Q: What does ML-r2SCAN give for YMn2In2(110) surface [I4/mmm, #139]?
A: The electron work function is 4.0 eV.